compound & space group & system & functional & remark & result \\
\hline
GeAs$_2$Se$_4$ & R-3m & interstitial C atom ($\mathrm{C_{i}}$) & an ML model of the study of a defect (r2SCAN+rVV10, against HSE06's band edges) & further charges may be stable & defect's formation energy in mid-gap, under the growth that favours it 2.5 eV \\
film of Pt(111) on Zr-ended orthorhombic perovskite-type CaZrO$_3$(010) & - & - & ML-r2SCAN+rVV10 with HSE06 band edges & - & electron barrier 3.1 eV \\
KAu$_2$In$_3$ intermetallic & P6/mmm & - & ML-DFT-r2SCAN & - & plasma frequency 6.1 eV \\
Ge$_4$IrGa$_3$ (001) & I4/mcm & - & ML-DFT-r2SCAN & - & work function 4.5 eV \\
P6$_3$/mmc AgCoO$_2$(0001)/P6$_3$/mmc BN(0001) interface & - & - & ML-r2SCAN+rVV10 with HSE06 band edges & - & valence offset (film less substrate) 2.5 eV \\
Cu$_2$B$_2$O$_3$I$_2$ (22-1) & C2 & from the bulk band edges & ML-DFT-r2SCAN & - & ionization energy 5.4 eV \\
O in the Al matrix (T = 800 K) & - & - & ML-DFT-r2SCAN & - & free energy of segregation to grain boundaries -0.3 eV \\
Pb$_{0.5}$Ca$_{0.5}$HfO$_3$/La$_{0.5}$Bi$_{0.5}$Sc$_{0.5}$In$_{0.5}$O$_3$ heterostructure, pseudomorphic on BaSnO$_3$(001) & - & - & an ML model of a dielectric-dependent hybrid+SOC & this method failed a lab check & electron barrier from the first layer into the second -0.6 eV \\
a-Si$_{10}$Ge$_7$Se$_{48}$Te$_{35}$ & - & - & ML-r2SCAN+rVV10 & a learned potential made the glass & formation energy -0.1 eV/atom \\
Sc$_2$FeAu$_9$ intermetallic & P4/mmm & - & ML-DFT-r2SCAN & - & shear modulus 31 GPa \\
film of CoAl(110) on GeO$_2$(100) (rutile type) & - & - & ML-r2SCAN+rVV10 & this method failed a lab check & work of separation 1.6 J/m² \\
amorphous As19Te36Si9Se36 & - & - & an ML model of a learned potential & - & density 4.6 g/cm³ \\
P-3m1 Ta$_2$C(0001) on Im-3m W(100), fit 3 & - & - & ML-r2SCAN+rVV10 & this method failed a lab check & work of separation 5.9 J/m² \\
RbGeTe$_4$Rh (102) & Pmmn & - & ML-r2SCAN+rVV10 & - & ionization energy 4.5 eV \\
I4/mmm Rb$_2$CaH$_4$(001)/P-4m2 CdZnTe$_2$(100) [zincblende (110)] interface, fit 3 & - & - & ML-r2SCAN+rVV10 with HSE06 band edges & - & valence offset (film less substrate) -0.8 eV \\
I4/mmm TiAl3(101) on P63/mmc BN(0001) & - & - & ML-r2SCAN+rVV10 with HSE06 band edges & this method failed a lab check & electron barrier 2.5 eV \\